{"compound": "Ca6HfO8", "space_group": "Fm-3m", "system": "neutral point defect Va_Ca, Ca-rich", "method": "ML-r²SCAN", "ΔEf [eV]": 9.47}
{"compound": "Ga2Al3SeI8Br", "space_group": "P1", "system": "neutral point defect Va_Br, Br-rich", "method": "ML-r²SCAN", "ΔEf [eV]": 3.02}
{"compound": "MnScGaS4", "space_group": "Pnma", "system": "neutral point defect Va_S, S-rich", "method": "ML-r²SCAN", "ΔEf [eV]": 2.70}
{"compound": "CdAl2Te4", "space_group": "Pmn21", "system": "neutral point defect Va_Te, Te-rich", "method": "ML-r²SCAN+rVV10", "ΔEf [eV]": 2.37}
{"compound": "Li2CuPSe4", "space_group": "I-4", "system": "neutral point defect Va_Se, Se-rich", "method": "ML-r²SCAN", "ΔEf [eV]": 1.56}
{"compound": "Y2HfNbN4", "space_group": "P2/m", "system": "neutral point defect Va_N, N-rich", "method": "ML-r²SCAN", "ΔEf [eV]": 3.53}
{"compound": "GeAs4Se8", "space_group": "F-43m", "system": "neutral Ge vacancy, Ge-rich", "method": "ML-r²SCAN+rVV10", "ΔEf [eV]": 1.57}
{"compound": "Ba2PdF6", "space_group": "Cmce", "system": "neutral point defect Va_F, F-rich", "method": "ML-r²SCAN", "ΔEf [eV]": 4.23}
{"compound": "BaMg10Pd2", "space_group": "Fmmm", "system": "neutral point defect Va_Pd, Pd-rich", "method": "ML-r²SCAN", "ΔEf [eV]": 2.16}
{"compound": "Ra2BiSbAsI", "space_group": "P21", "system": "neutral point defect Va_Ra, Ra-rich", "method": "ML-r²SCAN+rVV10", "ΔEf [eV]": 4.71}
{"compound": "LaAl2Ge2", "space_group": "P-3m1", "system": "neutral La vacancy, La-rich", "method": "ML-r²SCAN", "ΔEf [eV]": 2.75}
{"compound": "Hf3SnO", "space_group": "Cmcm", "system": "neutral Hf vacancy, Hf-rich", "method": "ML-r²SCAN", "ΔEf [eV]": 1.38}
{"compound": "Ba2FeTeO6", "space_group": "Immm", "system": "neutral point defect Va_Ba, Ba-rich", "method": "ML-r²SCAN+U", "ΔEf [eV]": 6.45}
{"compound": "Sr3PtGa10O20", "space_group": "C2/m", "system": "neutral point defect Va_Sr, Sr-rich", "method": "ML-r²SCAN", "ΔEf [eV]": 9.10}
{"compound": "Fe2PS3", "space_group": "P21", "system": "neutral point defect Va_P, P-rich", "method": "ML-r²SCAN+rVV10", "ΔEf [eV]": 2.22}
{"compound": "NiVO4", "space_group": "C2/c", "system": "neutral point defect Va_O, O-rich", "method": "ML-r²SCAN", "ΔEf [eV]": 1.16}